Formula	Space group	Theory	Remark	Predicted Eg [eV]
HfMoNpS4Zr	P-31c	ML-DFT-r2SCAN	-	0.0
SrRu2	Imma	ML-r²SCAN+rVV10	-	0.0
DyHfPd2SnTl7	Pm	ML-DFT-r2SCAN	4f levels left out	0.0
Ca3Sn2S7	P63	ML-r²SCAN+rVV10	-	2.2
Ga2Ge2S2Sc4SrY	Pmmn	ML-DFT-r2SCAN	-	0.0
Fr8FeBN4Cl2	Cmmm	ML-DFT-r2SCAN	-	0.4
BeGe2Tm2	C2/m	ML-DFT-r2SCAN	4f levels left out	0.0
Ni2RhTe6	P-31m	ML-r²SCAN+rVV10	-	0.0
Mg3RuSc4	Pmn2_1	ML-DFT-r2SCAN	-	0.0
Cd4Pr2V	P4/nmm	ML-DFT-r2SCAN	4f levels left out	0.0
B6C3La2Th	R-3m	ML-DFT-r2SCAN	-	0.0
Sn3Te8Tl	Pmma	ML-optB86b-vdW	-	0.0